Approximate values from a learned model for known or invented materials (not first-principles results).

NaLuS₂ (0001) [R-3m]/Er₂O₂S (103) [I4/mmm] junction
functional: ML-r²SCAN+rVV10
interface dipole Δ: -1.70 eV

LaIr (space group Pm-3m)
functional: ML-DFT (r2SCAN)
average volume per atom: 23.2 A^3/atom

RhSbO₄ (space group Imma)
functional: ML-DFT (r2SCAN)
predicted electronic band gap Eg with SOC included: 1.61 eV

Sr4PtC3O12 (space group P-1)
functional: ML-DFT (r2SCAN)
linear pressure coefficient of Eg: 22 meV/GPa